This document contains no calculations or measurements, only machine-learned estimates of what each named method would give. Some random noise has been added.

In surrogate r2SCAN, the work of separation after relaxation associated with Au(001) on MoB2(10-14) (rhombohedral MoB2 structure) with N impurities at 8.6e14 cm⁻² between them (remark: not checked against measurements) is 0.7 J/m².
Applied to a defect pair in hexagonal La2O3 with the Nb interstitial next to substitutional S on the O site, surrogate HSE06 gives the neutral binding energy (referenced to the two isolated neutral defects, positive if pairing is favoured) as 0.5 eV.
We report the surrogate HSE06 binding energy (neutral pair relative to its separate neutral parts, positive if bound) for an extra Ta atom between lattice sites next to the Co interstitial in TiO2 (I41/amd) as about -0.19 eV.
Entry for H at a site normally held by Ge with Cl substituting for Ge as its nearest neighbour in Ge (Fd-3m) (remark: all defects neutral): surrogate HSE06 pair binding energy = 2.20 eV.
For the capture energy (drop in energy on adding one neutral interstitial to the neutral cluster) of an interstitial Li atom attached to the vacancy-dopant cluster AlV in silicon, surrogate HSE06 yields 1.3 eV.
Within the surrogate r2SCAN approximation, the interfacial work of separation for the interface between TiN(001) and ε-TaN-type TaN(10-11) containing 3.6e14 atoms/cm² of F (remark: not checked against measurements) takes the value about 0.5 J/m².
For substitutional Sr on the Mg site directly beside Li at an interstitial site in MgO, we find the surrogate HSE06 neutral binding energy (referenced to the two isolated neutral defects, positive if pairing is favoured) to be 1.3 eV.
For the Al3Sc(111)/Sn-ended Zr2SnC(0001) (211 MAX structure) junction incorporating 0.69 ML of N (remark: this method has passed no lab check, and failed one on pairs that react), we find the surrogate r2SCAN+rVV10 work of adhesion (energy per area to part the interface into relaxed surfaces, leaving the impurity where the energy is lower) to be 0.7 J/m².
Within surrogate r2SCAN, the segregation energy per dopant atom for HfN on Si(110) with an interstitial Mo atom at the interface (remark: an idealized interface) comes to -1.2 eV.
Estimated work of separation for Os(0001) on B-ended aluminium diboride-type NbB2(0001) with S at a coverage of 0.33 ML where the two meet (remark: not checked against measurements) (surrogate r2SCAN): 0.1 J/m².
Q: What is the surrogate r2SCAN interface segregation energy (referenced to the dopant inside the semiconductor, negative if the best interface site attracts it) for a single Sn atom replacing Si placed at the Nb-on-Si(110) interface (remark: an idealized interface)? A: -0.86 eV.
System: one Sb atom in place of a host Si atom at the interface between BaGe6 and Si(001) (remark: an idealized interface); functional: surrogate r2SCAN; interface segregation energy (referenced to the dopant inside the semiconductor, negative if the best interface site attracts it): -1.6 eV.
With surrogate r2SCAN+rVV10, the relaxed adhesion energy (work per area to split the interface, minimized over which surface keeps the impurity) for the Be(0001)/B-ended TaB2(0001) (aluminium diboride structure) interface after the addition of B at 1/3 monolayer coverage (remark: this method has passed no lab check, and failed one on pairs that react) is 2.0 J/m2.
This section concerns the Au interstitial in the first coordination shell of interstitial Co in zinc-blende AlAs, whose pair binding energy (energy of the isolated neutral defects minus that of the neutral pair) in surrogate HSE06 is about 1.0 eV.
The short answer is that the surrogate r2SCAN+rVV10 interfacial work of separation (both surfaces relaxed, impurity retained by the one that binds it more strongly) for Ir(001) on B-type pentoxide-type Ta2O5(110) with 2.7 atoms of Zr per square nanometre trapped beneath the film (remark: this method failed a lab check: a work of adhesion's change between two substrates) is about 2.6 J/m².
With surrogate r2SCAN, the best-site segregation energy (interface minus semiconductor interior) for the Hf5Ge3 (Mn5Si3 type)/Si(110) interface with interstitial Co (remark: an idealized interface) is -2.9 eV.
